Estimates, from a fitted model

ML-estimated direct gap [eV]
Mg<sub>2</sub>ZnS<sub>3</sub> (magnesium zinc sulfide) = 4.5
Na<sub>2</sub>PdO<sub>2</sub> (sodium palladium oxide) (P-3m1, trigonal) = 2.8
NbLi<sub>3</sub>Se<sub>4</sub> (niobium lithium selenide) = 2.9
In<sub>6</sub>SnSe<sub>10</sub> (indium tin selenide) = 1.8
NaGeAs = 1.1
H12C2Br3N2F (P21/m) = 5.5
SiNF = 7.6
Bi1.05Sb0.95S3 = 1.5